Rough figures, taken from calculations and perturbed at random

approximate HSE06 predicts that Ga on Zr's site next to Ti on Zr's site in monoclinic ZrO2 has a thermodynamic -2/-3 level above the valence band of 5.39 eV.
approximate HSE06 predicts that a complex of O at an interstitial site and an interstitial C atom at nearest-neighbour separation in 4H-SiC has a position of the 0/-1 level above the VBM of 2.97 eV.